| Formula | Symmetry | Case | Method | Remark | Ionization energy [eV] |
|---|---|---|---|---|---|
| Zn4SrF10(001) | I4/m, no. 87 | from the bulk band edges | ML-DFT-HSE06 | - | 9.55 |
| As2TeSe2(001) | C2/m, no. 12 | from the bulk band edges | ML-DFT-HSE06 | - | 5.12 |
| Tl4Po3Te3(22-3) | C2, no. 5 | from the bulk band edges | ML-r2SCAN+rVV10 | - | 4.72 |
| Nb2O5(001) | C2/m, no. 12 | from the bulk band edges | ML-DFT-HSE06 | - | 9.38 |
| Sc2B2TeSeO4(130) | Cc, no. 9 | from the bulk band edges | ML-r2SCAN+rVV10 | - | 5.51 |
| Li2BiSbSeS3(11-20) | R3m, no. 160 | from the bulk band edges | ML-r2SCAN+rVV10 | - | 5.08 |
| PuO2(111) | Fm-3m, no. 225 | from the bulk band edges | ML-DFT-HSE06 | - | 6.67 |
| BaSrCaMgSi2O8(0001) | P3m1, no. 156 | from the bulk band edges | ML-DFT-HSE06 | - | 6.06 |
| Li5Be3Zn2Sb5(100) | P2/c, no. 13 | from the bulk band edges | ML-DFT-r2SCAN | - | 3.51 |
| Ca3Sc(CO3)F7(010) | Cmcm, no. 63 | from the bulk band edges | ML-DFT-r2SCAN | - | 7.77 |
| BaCaZrSnO6(100) | P2_12_12_1, no. 19 | from the bulk band edges | ML-r2SCAN+U | - | 6.24 |
| CdLu2O4(210) | Pnma, no. 62 | from the bulk band edges | ML-DFT-r2SCAN | - | 5.92 |
| Li5ZnNiO7(001) | P-1, no. 2 | from the bulk band edges | ML-DFT-r2SCAN | - | 5.14 |
| Ba35HgO36(10-11) | P3m1, no. 156 | from the bulk band edges | ML-DFT-HSE06 | - | 3.56 |
| K2CuAuS4(015) | Amm2, no. 38 | from the bulk band edges | ML-DFT-r2SCAN | - | 4.58 |
| Ba2Sr4In3Ga3Se12(100) | Cmc2_1, no. 36 | from the bulk band edges | ML-r2SCAN+rVV10 | - | 4.37 |
| SrB2O4(100) | C2/c, no. 15 | from the bulk band edges | ML-DFT-r2SCAN | - | 6.35 |
| K2RuF6 | P-3m1 | (10-13) surface, from the bulk band edges | ML-DFT-r2SCAN | - | 6.02 |
| NaErTe2 | R-3m | (0001) surface, from the bulk band edges | ML-DFT-HSE06 | 4f levels left out | 3.23 |
| Ge3TiO8(010) | P-1, no. 2 | from the bulk band edges | ML-DFT-HSE06 | - | 9.03 |
| Lu6Sc2UTe3O24 | P-1 | (100) surface, from the bulk band edges | ML-r2SCAN+rVV10 | - | 6.65 |
| SrAuSnF7 | Ima2 | (310) surface, from the bulk band edges | ML-DFT-HSE06 | - | 7.79 |
| SrTl2S4(001) | Cccm, no. 66 | from the bulk band edges | ML-DFT-HSE06 | - | 5.29 |
| La2SiO4Te(010) | Pbcm, no. 57 | from the bulk band edges | ML-DFT-HSE06 | - | 5.16 |